Machine-learning estimates, not calculations

ML-estimated r2SCAN+rVV10 gives Pm-3n Cr3Si(110) on P6/mmm TiB2(10-11) an interface separation energy of 4.7 J/m².